Machine-learning estimates, not calculations

Calculations on Fm-3m Ni(100) on Fm-3m ZrC(100) with ML-estimated r2SCAN+rVV10 yield a work of interfacial separation of 3.11 J/m².

Calculations on a CrB$_{4}$ (100) (Pnnm)/AlGaAs$_{2}$ (100) (P-4m2) [zincblende (110)] junction with ML-estimated r2SCAN+rVV10 (remark: this method failed a lab check: work of separation) yield a work of interfacial separation of 2.32 J/m².

Calculations on a TiAl (101) (P4/mmm)/CuAlO$_{2}$ (01-12) (R-3m) junction with ML-estimated r2SCAN+rVV10 (remark: this method failed a lab check: work of separation) yield a work of interfacial separation of 1.69 J/m².

With ML-estimated r2SCAN+rVV10, we obtain for C2/c Li3TaO4(001) on F-43m InP(110) a work of interfacial separation of 0.61 J/m².

Calculations on a CrB$_{4}$ (100) (Pnnm)/Pd (100) (Fm-3m) junction with ML-estimated r2SCAN+rVV10 yield a work of interfacial separation of 4.78 J/m².

With ML-estimated r2SCAN+rVV10, we obtain for an YSi$_{2}$ (001) (I4$_{1}$/amd)/Pd$_{20}$Te$_{7}$ (01-12) (R-3) junction a work of interfacial separation of 2.86 J/m².

With ML-estimated r2SCAN+rVV10, we obtain for a Nb$_{3}$Pt (110) (Pm-3n)/CdS (110) (F-43m) junction (remark: this method failed a lab check: work of separation) a work of interfacial separation of 2.49 J/m².

Calculations on a Mo$_{3}$Si (111) (Pm-3n)/Ge (111) (Fd-3m) junction with ML-estimated r2SCAN+rVV10 (remark: this method failed a lab check: work of separation) yield a work of interfacial separation of 3.41 J/m².

With ML-estimated r2SCAN+rVV10, we obtain for Ca (111) bonded to N-ended Ti$_{3}$AlN (111) (remark: this method has passed no lab check, and failed one on pairs that react) a work of separation (WoS) of 2.2 J/m².

Calculations on an Au (100) (Fm-3m)/CdTe (110) (F-43m) junction with ML-estimated r2SCAN+rVV10 (remark: this method failed a lab check: work of separation) yield a work of interfacial separation of 1 J/m².

With ML-estimated r2SCAN+rVV10, we obtain for an Ag (111) (Fm-3m)/BN (100) (F-43m) junction (remark: this method failed a lab check: work of separation) a work of interfacial separation of 1.1 J/m².

With ML-estimated r2SCAN+rVV10, we obtain for a Hf$_{2}$N$_{2}$S (01-11) (P-3m1)/MgI$_{2}$ (0001) (P-3m1) junction a work of interfacial separation of 0.23 J/m².

With ML-estimated r2SCAN+rVV10, we obtain for a LaRu$_{2}$ (100) (Fd-3m)/SiS$_{2}$ (110) (Ibam) junction (remark: this method failed a lab check: work of separation) a work of interfacial separation of 1.6 J/m².

Calculations on a Cu$_{3}$Sn (001) (Pmmn)/Mg (0001) (P6$_{3}$/mmc) junction with ML-estimated r2SCAN+rVV10 yield a work of interfacial separation of 1.6 J/m².

Calculations on a Pr (0001) (P6$_{3}$/mmc)/Cr$_{3}$C$_{2}$ (001) (Pnma) junction with ML-estimated r2SCAN+rVV10 yield a work of interfacial separation of 3.29 J/m².

With ML-estimated r2SCAN+rVV10, we obtain for Ir (111) bonded to TaN-ended ε-TaN-structured TaN (11−21) (remark: this method has passed no lab check, and failed one on pairs that react) a work of separation (WoS) of 3.79 J/m².